Machine-learning estimates, not calculations

[ML-r2SCAN+rVV10] Ce(001) on TaN-ended Ta2N(11−21) (ε-Fe2N structure) (remark: this method has passed no lab check, and failed one on pairs that react): work of separation = 2.91 J/m²
[ML-r2SCAN+rVV10] zirconium silicon selenide (001)/gold(110) stack: work of separation = 0.89 J/m²